Calculated results with some random noise added

At the approximate HSE06 level, a vacancy on the O sublattice paired with substitutional C on the O site at nearest-neighbour distance in monoclinic HfO2 shows an energy of the +4/0 transition above the valence band top of 2.08 eV.